Estimated by a model fitted to DFT

estimated r2SCAN+rVV10 run on ZrNi3(10-10) on a LaSeF(10-10) substrate (remark: this method failed a lab check: work of separation) finished: work of separation = 0.98 J/m²
estimated r2SCAN+rVV10 run on MnAs(10-10) on a La2TiO5(001) substrate (remark: this method failed a lab check: work of separation) finished: work of separation = 1.34 J/m²